crystal; space group; case; method; remark; result
HfGe2; Immm; (110) surface; an ML model of the study of adsorption in HSE06+D4 (starting from r2SCAN's structures); -; E_ads(H) from HSE06+D4 -0.25 eV
Ba0.5Pb0.5TiO3/Ba0.5Pb0.5Hf0.5Ti0.5O3 on LaAl0.75Sc0.25O3(001); -; -; an ML model of a dielectric-dependent hybrid+SOC; this method failed a lab check; barrier height for electrons going from Ba0.5Pb0.5TiO3 to Ba0.5Pb0.5Hf0.5Ti0.5O3 0.72 eV
tetragonal AlScY2C(101) surface; P4/mmm, tetragonal; -; ML-r²SCAN; -; specific surface energy 1.59 J m⁻²
TiPtGe(100)/barium stannate (100) heterointerface; -; -; ML-r2SCAN+rVV10 with HSE06 band edges; -; barrier height for holes going from TiPtGe to BaSnO3 2.79 eV
tetragonal W4V2Nb5MnTi4; P4/mmm, tetragonal; -; ML-r²SCAN; -; plasma energy ħω_p 4.34 eV
trigonal HfSc6Ge6PdAu4; P3m1, trigonal; -; ML-r²SCAN; -; plasma energy ħω_p 1.78 eV
interface of YLuO3 with LaAl0.5Ga0.5O3 (substrate: SrTiO3(001)); -; -; an ML model of a dielectric-dependent hybrid+SOC; this method failed a lab check; barrier height for holes going from YLuO3 to LaAl0.5Ga0.5O3 0.44 eV
CuAu(101) on Ga2O3(010) (β-gallia structure); -; -; ML-r2SCAN+rVV10; this method failed a lab check; separation work 1.45 J m⁻²
a-GeSbS (atomic ratio Ge:Sb:S = 30:36:34); -; -; ML-r2SCAN+rVV10; a learned potential made the glass; energy of formation from the elements -0.05 eV atom⁻¹
Ni alloyed with Hg (T = 800 K); -; -; ML-r²SCAN; -; grain boundary segregation free energy -0.79 eV
BL KB(OH)4; -; -; ML-r2SCAN+rVV10; this method failed a lab check; work of adhesion (W_ad) 0.511 J m⁻²
P63/mmc Nd(0001) on Pnma Ca2Si(100); -; -; ML-r2SCAN+rVV10; this method failed a lab check; ideal work of separation (W_sep) 1.25 J m⁻²